Surrogate-model predictions for materials that may not exist (not first-principles results):

hexagonal Rh5Pt6Co4Zn24Ta4 (P-6m2, No. 187) | ML-DFT (r2SCAN) | D(E_F) 0.357 per eV per atom
orthorhombic Zr2Ge3Si (Amm2, No. 38) | ML-DFT (r2SCAN) | D(E_F) 0.221 per eV per atom
tetragonal ZnPt2BaSi (P4/nmm, No. 129) | ML-DFT (r2SCAN) | D(E_F) 0.494 per eV per atom
hexagonal GaBeLa4O2 (P-6m2, No. 187) | ML-DFT (r2SCAN) | D(E_F) 0.61 per eV per atom